In₇Sc [Fm-3m, #225]; ML-DFT-r2SCAN; B_0: 52 GPa
AuRhIn₃Cs [P222, #16]; ML-DFT-r2SCAN; plasma energy ħω_p: 3.4 eV
TaN(110) contact to single-layer SnSe₂; ML-r²SCAN+rVV10 with HSE06 band edges (remark: this method failed a lab check); electron injection barrier: 0.2 eV
TiPO3 [R-3], (0001) surface, from the bulk band edges; ML-DFT-HSE06; ionization potential: 5.2 eV
AuBiHg₃Cd₆S₁₀(11-1) slab [P2, #3]; ML-DFT-r2SCAN; E_surf: 0.3 J/m²
LaNi4Zn [F-43m], (100) surface; ML-DFT-r2SCAN; DFT-r2SCAN adsorption energy of atomic fluorine: -2.1 eV
LaMgF5 [Cmcm]; ML-DFT-HSE06; predicted bandgap energy: 9.2 eV
Ga₃CdAl₅Mg₆Ba₈ [Imma, #74]; ML-DFT-r2SCAN; intrinsic resistivity at 300 K: 118 μΩ·cm
Au₅Ca [P6/mmm, #191]; ML-DFT-r2SCAN; intrinsic resistivity at 300 K: 13 μΩ·cm
B₆₃C₅H₃₂ glass (at.%, ρ = 1.911 g/cm³); ML-r²SCAN+rVV10 (remark: a learned potential made the glass); energy of formation ΔE_f: 0.1 eV atom⁻¹
ThSrLi₂F₈ [I-4, #82]; ML-DFT-r2SCAN; hole effective mass: 13 m_e
CaMg₂As₂(0001) with a La₂O₂Se(01-11) overlayer; ML-r²SCAN+rVV10 with HSE06 band edges; E_v(film) - E_v(substrate): -1.6 eV
KrF₂ [I4/mmm, #139]; ML-r²SCAN+rVV10; predicted bandgap energy: 3.2 eV
SnRa₃Te₄ [Pmm2, #25]; ML-r²SCAN+rVV10; hole effective mass: 0.7 m_e
CdBe₇Li₈As₇P [P4/nmm, #129], T/K = 300; ML-r²SCAN+rVV10; isotopically pure lattice thermal conductivity: 5 W/mK
Pt₄Ge₃Sn₂Te₃(001) slab [P1, #1]; ML-r²SCAN+rVV10; E_surf: 0.9 J/m²
F-43m ZnTe(110) on Pbam PbZrO3(011); ML-r²SCAN+rVV10 with HSE06 band edges; E_v(film) - E_v(substrate): 1.8 eV
PtSi(100) on an YIr₂(110) substrate; ML-r²SCAN+rVV10 (remark: this method failed a lab check); interfacial work of separation: 4.3 J/m²
83ZnO·17TeO₂ glass; ML-r²SCAN+rVV10 (remark: a learned potential made the glass); density ρ: 5.6 g/cm3
cubic CdS(110) with a Sc₂O₂S(0001) overlayer; ML-r²SCAN+rVV10 with HSE06 band edges; E_v(film) - E_v(substrate): 0.2 eV
ordered Sr₀.₈₇₅Ca₀.₁₂₅O [P6₃/m, #176]; ML-r²SCAN+rVV10; effective mass of electrons: 0.5 m_e
V₂La₂CaNa₂SiO₁₂ [I4₁/acd, #142]; ML-DFT-r2SCAN; heat of formation: -3.1 eV atom⁻¹
BiBrCl [R3m, #160]; ML-DFT-HSE06; predicted bandgap energy: 1.5 eV
Ba15GdSiAu3 [I422]; ML-DFT-r2SCAN; B_0: 13 GPa
LaN(100) with a RbI(110) overlayer, fit 2; ML-r²SCAN+rVV10 with HSE06 band edges; E_v(film) - E_v(substrate): -2.7 eV
Ca₂₄Te₃SeS₂₀ [C2/m, #12]; ML-DFT-r2SCAN; B_0: 57 GPa
Cd₄ZnCa₃C₈O₂₄ [P4/mmm, #123]; ML-r²SCAN and HSE06; static dielectric constant: 9
Zn₃Sr₂As₃(001) slab [Cmcm, #63]; ML-DFT-r2SCAN; vacuum work function: 3.4 eV
LaBi3Ge3Se9Te3 [R3c]; ML-DFT-r2SCAN; r2SCAN-BTE orientationally averaged lattice thermal conductivity at room temperature in the isotopically pure limit: 0.4 W/mK
ordered Ba₀.₅Sr₀.₅Te [R-3m, #166]; ML-GW (G₀W₀@r²SCAN); predicted bandgap energy: 3.1 eV
CaHgKSiO₄F [Fmmm, #69]; ML-DFT-HSE06; predicted bandgap energy: 3.6 eV
film of Ag(110) on KNdTe₂(10-14); ML-r²SCAN+rVV10 with HSE06 band edges (remark: this method failed a lab check; 4f levels left out); electron injection barrier: 0.4 eV